Learned estimates of DFT results for known or invented materials (not first-principles results)

[ML-r²SCAN+rVV10] Mo(110) in contact with VN(110) (remark: this method failed a lab check): interface separation energy = 4.5 J m⁻²
[ML-r²SCAN+rVV10] Zn(0001) on Ti2N(111) (anti-rutile structure) (remark: this method failed a lab check): interface separation energy = 2.1 J m⁻²
[ML-r²SCAN+rVV10] Bi(0001) in contact with CaMoO4(112) (remark: this method failed a lab check): interface separation energy = 0.3 J m⁻²
[ML-r²SCAN+rVV10] Bi(0001) on MgWO4(010) (wolframite structure) (remark: this method failed a lab check): interface separation energy = 0.3 J m⁻²
[ML-r²SCAN+rVV10] Sb(0001) in contact with LiTaO3(10−10) (remark: this method failed a lab check): interface separation energy = 0.3 J m⁻²
[ML-r²SCAN+rVV10] Mg(0001) in contact with AlF3(11−20) (remark: this method failed a lab check): interface separation energy = 0.4 J m⁻²
[ML-r²SCAN+rVV10] RuAl(110) in contact with LaScO3(010) (remark: this method failed a lab check): interface separation energy = 1.5 J m⁻²
[ML-r²SCAN+rVV10] K(110) in contact with V-ended V2AlC(0001) (remark: this method failed a lab check): interface separation energy = 1.2 J m⁻²